Estimates for ideal, clean interfaces

compound & theory & remark & result \\
\hline
orthorhombic MoO$_{3}$(100) on a hexagonal WS$_{2}$(0001) substrate & ML-r2SCAN+rVV10 & - & work of separation per unit area 0.25 J m⁻² \\
NiAl(110) on CaMoO4(112) (scheelite structure) & ML-r2SCAN+rVV10 & this method failed a lab check: a work of adhesion's change between two substrates & interface separation energy 0.65 J m⁻² \\
tetragonal Ti$_{5}$Si$_{4}$(001) on a rutile CoF$_{2}$(110) substrate & ML-r2SCAN+rVV10 & this method failed a lab check: work of separation & work of separation per unit area 1.98 J m⁻² \\
B2 ErMg(100) on a tetragonal SrS$_{2}$(001) substrate & ML-r2SCAN+rVV10 & this method failed a lab check: work of separation & work of separation per unit area 3.12 J m⁻² \\
AgMg(110) on a corundum-type Al$_{2}$O$_{3}$(01$\bar{1}$2) substrate & ML-r2SCAN+rVV10 & this method failed a lab check: a work of adhesion's change between two substrates & interface separation energy 1.19 J m⁻² \\
cubic NaBr(110) on an orthorhombic Sc$_{2}$Te$_{3}$(001) substrate & ML-r2SCAN+rVV10 & - & work of separation per unit area 0.76 J m⁻² \\
Im-3m Nb(100) on Fm-3m Rb2O(111) & ML-r2SCAN+rVV10 & this method failed a lab check: work of separation & work of separation per unit area 0.44 J m⁻² \\
monoclinic ScTaO$_{4}$(010) on a PbFCl-type BaHCl(001) substrate & ML-r2SCAN+rVV10 & - & work of separation per unit area 0.43 J m⁻² \\
orthorhombic BaAg$_{2}$(011) on a Td-WTe$_{2}$(001) substrate & ML-r2SCAN+rVV10 & - & work of separation per unit area 0.81 J m⁻² \\
rhombohedral MgCN$_{2}$(01$\bar{1}$2) on a CaFe2O4-type SrY$_{2}$O$_{4}$(001) substrate & ML-r2SCAN+rVV10 & - & work of separation per unit area 1.12 J m⁻² \\
P63/mmc ZrNi3(10-10) on P6/mmm MgB2(10-11) & ML-r2SCAN+rVV10 & - & work of separation per unit area 3.78 J m⁻² \\
tetragonal BaHI(001) on a hexagonal WSe$_{2}$(0001) substrate & ML-r2SCAN+rVV10 & - & work of separation per unit area 0.18 J m⁻² \\